ML estimates (not first-principles results)

ML-DD-RSH-CAM gives Sb on O's site in CaSb2O4 [P21/m] (remark: further charges may be stable) an acceptor level (0/-) above E_v of 2.48 eV.

ML-r²SCAN with HSE06 band edges predicts that a Bi self-interstitial (Bi_i) in orthorhombic bismuth triborate (remark: further charges may be stable) has an acceptor level (0/-) above E_v of 4.15 eV.

ML-HSE06 gives interstitial H in HoPdBi [F-43m] (remark: further charges may be stable; 4f levels left out) an acceptor level (0/-) above E_v of 0.00 eV.

ML-HSE06 predicts that In at the Sn position (In_Sn) in ordered ZnSn0.5Si0.5N2 [Pmn2_1, orthorhombic] (remark: further charges may be stable) has an acceptor level (0/-) above E_v of 0.24 eV.

ML-r²SCAN+rVV10 with HSE06 band edges gives substitutional P (P_Se) in selenium (Se) [P3_121, trigonal] (remark: further charges may be stable) an acceptor level (0/-) above E_v of 0.54 eV.

ML-r²SCAN with HSE06 band edges predicts that a missing Zn atom (V_Zn) in zinc titanium nitride (ZnTiN2) [Fddd, orthorhombic] (remark: further charges may be stable) has an acceptor level (0/-) above E_v of 0.24 eV.

ML-r²SCAN with HSE06 band edges gives Ga on Se's site in Cu3TaSe4 [P-43m] (remark: further charges may be stable) an acceptor level (0/-) above E_v of 1.41 eV.

ML-HSE06 predicts that an Y self-interstitial (Y_i) in double perovskite cesium sodium yttrium chloride (remark: further charges may be stable) has an acceptor level (0/-) above E_v of 6.16 eV.

ML-HSE06 predicts that As at the S position (As_S) in tungsten disulfide (WS2) [R3m, rhombohedral] (remark: further charges may be stable) has an acceptor level (0/-) above E_v of 0.05 eV.

ML-r²SCAN with HSE06 band edges gives Mg on Al's site in Al5C3N [P63/mmc] (remark: further charges may be stable) an acceptor level (0/-) above E_v of 0.13 eV.

ML-r²SCAN+rVV10 with HSE06 band edges predicts that Ge on As's site in Sr2CdAs2 [Cmc21] (remark: further charges may be stable) has an acceptor level (0/-) above E_v of 0.41 eV.

ML-r²SCAN with HSE06 band edges gives N at the O position (N_O) in BaCa4Au2O8 [I4/mmm, tetragonal] (remark: further charges may be stable) an acceptor level (0/-) above E_v of 2.17 eV.